Estimated by a model fitted to DFT

crystal  theory  remark  result
PdCu3(111)/YAg(110) interface  surrogate r2SCAN+rVV10  -  interface separation energy 3.1 J/m2
interface between Ir(111) and Sn-terminated Zr2SnC(0001)  surrogate r2SCAN+rVV10  this method has passed no lab check, and failed one on pairs that react  work of interfacial separation per unit area 3.8 J/m2